ML estimates for known or invented materials (not simulated directly).

With ML-r²SCAN+rVV10, we obtain for non-crystalline Sc₆₉C₂₃N₈ (at.%, density 2.428 g/cm³) (remark: a learned potential made the glass) a modulus of elasticity in tension of 102 GPa.
Calculations on Sc20Mn8C7N21 (space group R-3m) with ML-r²SCAN yield an estimated bandgap of 0.00 eV.
Calculations on beryllium sulfate (space group No. 147) (at 300 kelvin) with ML-r²SCAN yield an isotopically pure κ_ph of 9.6 W/(m·K).
With ML-HSE06, we obtain for the (011) surface of Mg2SiSe4 (space group P21/m) (from the bulk band edges) an E_vac − E_VBM of 6.06 eV.
Calculations on a (010)-oriented surface of cesium niobate (space group No. 14) with ML-r²SCAN yield an E_surf of 0.25 J/m².
With ML-HSE06, we obtain for Te-site F (F_Te) in HgAg₂GeTe₂S₂ (space group No. 5) (remark: further charges may be stable) an ε(+/0) − E_v of 0.88 eV.
Calculations on TiN(001) on YB6(111) (calcium hexaboride structure) with ML-r²SCAN+rVV10 (remark: this method failed a lab check) yield an interface separation energy of 1.31 J/m².
With ML-r²SCAN, we obtain for Ca2LuInSe4 (space group Cmmm) a shear modulus G of 31.9 GPa.
Calculations on CaIn3O5F (space group I212121) with ML-r²SCAN+rVV10 yield a shear modulus G of 51 GPa.
With ML-r²SCAN, we obtain for Ni3W on amorphous ZrO2 (remark: a learned potential made the glass) a work of separation W_sep without relaxation of 2.05 J/m².
With ML-r²SCAN+rVV10, we obtain for non-crystalline (P₂O₅)₀.₄₄₉(Al₂O₃)₀.₄₂₁(HfO₂)₀.₁₃₁ (remark: a learned potential made the glass) a modulus of elasticity in tension of 76 GPa.
Calculations on Tc₂CuFeC (space group No. 221) with ML-r²SCAN yield a shear modulus G of 105 GPa.
With ML-r²SCAN+rVV10, we obtain for non-crystalline (In₂O₃)₀.₅₇₅(SiO₂)₀.₂₆₈(SnO₂)₀.₁₅₇ (remark: a learned potential made the glass) a ρ of 6.13 g/cm3.
With ML-r²SCAN+D3, we obtain for amorphous Ga13Se87 (remark: a learned potential made the glass) a formation energy of -0.10 eV/atom.
With ML-r²SCAN+rVV10 with HSE06 band edges, we obtain for the fcc Cu (111)/tetragonal AgGaSe₂ (101) contact (remark: this method failed a lab check) an electron Schottky barrier of 0.32 eV.
Calculations on CaS2O5 (space group C2/c) with ML-r²SCAN yield a hole effective mass m_p* of 4.3 m₀.
With ML-r²SCAN with HSE06 band edges, we obtain for Ag on Zn's site in AgZn2FeO4 (space group I-42m) (remark: further charges may be stable) an ε(0/−) − E_v of 1.27 eV.
With ML-r²SCAN+rVV10, we obtain for orthorhombic HfGeTe₄ (010) covered by body-centered tetragonal In (110) (remark: this method failed a lab check) a work of separation per unit area of 0.40 J/m².
With ML-HSE06, we obtain for a S vacancy (V_S) in BiGeS₄ (space group No. 12) (remark: further charges may be stable) an ε(0/−) − E_v of 1.14 eV.
Calculations on LiAlSi2As4 (space group Pna21) with ML-r²SCAN, quasi-harmonic to first order yield a mean linear thermal expansion coefficient at room temperature from r2SCAN of 6.2 ppm/°C.
Calculations on Pb₆Ti₃Lu₂O₁₇ (space group No. 36) (at 300 kelvin) with ML-r²SCAN yield an isotopically pure κ_ph of 1.22 W/(m·K).
With ML-r²SCAN, we obtain for Ga₂ZnGeN₄ (space group No. 82) (temperature: 300) an average LTC at room temperature excluding isotope scattering, from r2SCAN Boltzmann transport calculations of 101 W/(m·K).
With ML-r²SCAN with hybrid band edges, we obtain for amorphous Y2O3 on Si (remark: a learned potential made the glass; this method failed a lab check) a conduction band offset (barrier for electrons) of 1.57 eV.
With ML-r²SCAN, we obtain for SrTa₂Si₂W₃O₁₉ (space group No. 148) an ε(0) of 24.5.